According to ML-r2SCAN, Zr<sub>3</sub>Nb<sub>2</sub>Ni<sub>2</sub> in I4/mmm, tetragonal has an interband ε2 (0.75 eV) of 72.

According to ML-r2SCAN, Hf<sub>2</sub>NbBeN in P4/mmm, tetragonal has an interband ε2 (0.75 eV) of 41.2.